Estimated by a model fitted to DFT

We ran surrogate HSE06 on interstitial Co [0] in SiC (4H) and found that its energy barrier for diffusion (excluding formation) is 1.5 eV.